{"formula": "Eu1 Ga1 Sn1", "sg": "P4/nmm, tetragonal", "case": "neutral V_Sn, Sn-rich", "xc": "ML-r2SCAN+rVV10", "defect formation energy [eV]": 1.3}
{"formula": "La1 Rb1 Se1 Te1", "sg": "P2_1, monoclinic", "case": "neutral V_Se, Se-rich", "xc": "ML-r2SCAN+rVV10", "defect formation energy [eV]": 5.0}
{"formula": "La1 Nb1 O4", "sg": "Cmc2_1, orthorhombic", "case": "neutral V_Nb, Nb-rich", "xc": "ML-r²SCAN", "defect formation energy [eV]": 13.9}
{"formula": "K2 O2 Pd1", "sg": "Immm, orthorhombic", "case": "neutral V_O, O-rich", "xc": "ML-r²SCAN", "defect formation energy [eV]": 3.3}
{"formula": "Mo1 Ru7 S6 Se16 Si3", "sg": "P1, triclinic", "case": "neutral V_Mo, Mo-rich", "xc": "ML-r2SCAN+rVV10", "defect formation energy [eV]": 4.6}
{"formula": "Ac3 Al2 Bi1 O9", "sg": "P-3m1, trigonal", "case": "neutral V_O, O-rich", "xc": "ML-r²SCAN", "defect formation energy [eV]": 5.0}
{"formula": "Ga2 Sc1", "sg": "P6_222, hexagonal", "case": "neutral V_Ga, Ga-rich", "xc": "ML-r²SCAN", "defect formation energy [eV]": 1.3}
{"formula": "Ca3 Ge1 Ni1 Si3 Te10", "sg": "P-31m, trigonal", "case": "neutral V_Te, Te-rich", "xc": "ML-r2SCAN+rVV10", "defect formation energy [eV]": 2.0}
{"formula": "NaYGe", "sg": "P63/mmc", "case": "neutral Ge vacancy, Ge-rich", "xc": "ML-r²SCAN", "defect formation energy [eV]": 2.9}
{"formula": "Li2 O4 Zn3", "sg": "P-4m2, tetragonal", "case": "neutral V_Zn, Zn-rich", "xc": "ML-r²SCAN", "defect formation energy [eV]": 5.6}
{"formula": "Ta6C3H", "sg": "R3", "case": "neutral H vacancy, H-rich", "xc": "ML-r²SCAN", "defect formation energy [eV]": 1.3}
{"formula": "Th3FeSi5", "sg": "P-62m", "case": "neutral Fe vacancy, Fe-rich", "xc": "ML-r²SCAN", "defect formation energy [eV]": 0.7}
{"formula": "Co1 Nb1 Sb1", "sg": "Pnma, orthorhombic", "case": "neutral V_Sb, Sb-rich", "xc": "ML-r²SCAN", "defect formation energy [eV]": 2.3}
{"formula": "C4 Ta3 V1", "sg": "Pm-3m, cubic", "case": "neutral v_Ta, Ta-rich", "xc": "ML-r²SCAN", "defect formation energy [eV]": 3.8}
{"formula": "ZrCrP", "sg": "Pnma", "case": "neutral Zr vacancy, Zr-rich", "xc": "ML-r²SCAN", "defect formation energy [eV]": 3.5}
{"formula": "Ba2 O7 Ta2", "sg": "Cmc2_1, orthorhombic", "case": "neutral V_O, O-rich", "xc": "ML-r²SCAN", "defect formation energy [eV]": 6.2}
{"formula": "Ba2 O4 Si1", "sg": "Fd-3m, cubic", "case": "neutral V_O, O-rich", "xc": "ML-r2SCAN+U", "defect formation energy [eV]": 5.7}
{"formula": "Sr2Ag2CuO2Se2", "sg": "I4/mmm", "case": "neutral Cu vacancy, Cu-rich", "xc": "ML-r²SCAN", "defect formation energy [eV]": 1.0}
{"formula": "AcB3O6", "sg": "Ibam", "case": "neutral O vacancy, O-rich", "xc": "ML-r²SCAN", "defect formation energy [eV]": 6.1}
{"formula": "Ni5 O8", "sg": "F-43m, cubic", "case": "neutral V_O, O-rich", "xc": "ML-r²SCAN", "defect formation energy [eV]": 1.4}
{"formula": "Hg4 La5 Mo3 Pd6", "sg": "Pmmm, orthorhombic", "case": "neutral V_La, La-rich", "xc": "ML-r²SCAN", "defect formation energy [eV]": 3.3}
{"formula": "S6 Sn5", "sg": "R-3m, rhombohedral", "case": "neutral V_S, S-rich", "xc": "ML-r2SCAN+rVV10", "defect formation energy [eV]": 1.3}
{"formula": "O1 Se2 Sr1 V1", "sg": "C2/m, monoclinic", "case": "neutral v_O, O-rich", "xc": "ML-r²SCAN", "defect formation energy [eV]": 3.9}
{"formula": "Bi1 Nb1 O6 Ti1", "sg": "Pna2_1, orthorhombic", "case": "neutral V_O, O-rich", "xc": "ML-r2SCAN+U", "defect formation energy [eV]": 4.6}
{"formula": "BaCu2(AsO4)2", "sg": "R-3", "case": "neutral Ba vacancy, Ba-rich", "xc": "ML-r2SCAN+U", "defect formation energy [eV]": 11.0}
{"formula": "Ag1 Mg2 Sc2", "sg": "I4/mmm, tetragonal", "case": "neutral V_Sc, Sc-rich", "xc": "ML-r²SCAN", "defect formation energy [eV]": 1.6}
{"formula": "MoO2F2", "sg": "Cmcm", "case": "neutral Mo vacancy, Mo-rich", "xc": "ML-r²SCAN", "defect formation energy [eV]": 13.0}
{"formula": "Be1 Na2 Se4 Si1", "sg": "I-42m, tetragonal", "case": "neutral V_Se, Se-rich", "xc": "ML-r²SCAN", "defect formation energy [eV]": 2.5}
{"formula": "Cs5Li10Al2B3S15", "sg": "R-3", "case": "neutral S vacancy, S-rich", "xc": "ML-r2SCAN+rVV10", "defect formation energy [eV]": 3.8}
{"formula": "La1 O1 Pt1", "sg": "Pnma, orthorhombic", "case": "neutral V_Pt, Pt-rich", "xc": "ML-r²SCAN", "defect formation energy [eV]": 0.5}
{"formula": "LaScAu4Zn2", "sg": "R-3m", "case": "neutral Au vacancy, Au-rich", "xc": "ML-r²SCAN", "defect formation energy [eV]": 1.2}
{"formula": "CaPd2Ag10", "sg": "Fmmm", "case": "neutral Ag vacancy, Ag-rich", "xc": "ML-r²SCAN", "defect formation energy [eV]": 0.7}